Surrogate-model predictions

Calculations on TiN(001) on GaN(10−10) (wurtzite structure) with estimated r2SCAN+rVV10 (remark: this method failed its lab check) yield a work of separation of 1.23 J m-2.

With estimated r2SCAN+rVV10, we obtain for MgRh2O4 (100) [Fd-3m] grown on iron diselenide (101) [Pnnm] a work of separation of 1.81 J m-2.

Calculations on cerium (001) in contact with dimolybdenum carbide (101) with estimated r2SCAN+rVV10 (remark: this method has passed no lab check, and failed one on pairs that react) yield a work of separation of 3.97 J m-2.

Calculations on thulium (10-11) [P63/mmc] grown on ruthenium (10-10) [P63/mmc] with estimated r2SCAN+rVV10 yield a work of separation of 4.45 J m-2.

Calculations on sodium (110) [Im-3m] grown on hafnium oxide (011) [Pbca] with estimated r2SCAN+rVV10 (remark: this method failed a lab check: work of separation) yield a work of separation of 1.15 J m-2.

With estimated r2SCAN+rVV10, we obtain for thallium bromide (100) [Pm-3m] grown on rubidium iodide (100) [Fm-3m] a work of separation of 0.2 J m-2.

With estimated r2SCAN+rVV10, we obtain for diplatinum silicide (101) [I4/mmm] grown on CuAl (001) [C2/m] a work of separation of 2.76 J m-2.

Calculations on P6/mmm TiB2(0001) on R-3c Ga2O3(0001) with estimated r2SCAN+rVV10 (remark: this method failed a lab check: work of separation) yield a work of separation of 3.62 J m-2.

Calculations on LaZn (110) [Pm-3m] grown on lanthanum aluminate (110) [Pm-3m] with estimated r2SCAN+rVV10 (remark: this method failed a lab check: work of separation) yield a work of separation of 2.19 J m-2.

Calculations on P63/mmc Na3P(10-10) on R-3 CaPtF6(01-12) with estimated r2SCAN+rVV10 yield a work of separation of 1.24 J m-2.

With estimated r2SCAN+rVV10, we obtain for strontium cyanamide (01-12) [R-3m] grown on AlInN2 (100) [Pmc21] [wurtzite (11-20)] a work of separation of 1.08 J m-2.

With estimated r2SCAN+rVV10, we obtain for P4/mmm CuAu(001) on Imma Zn2SnO4(001) [spinel (100)] (remark: this method failed a lab check: work of separation) a work of separation of 2.02 J m-2.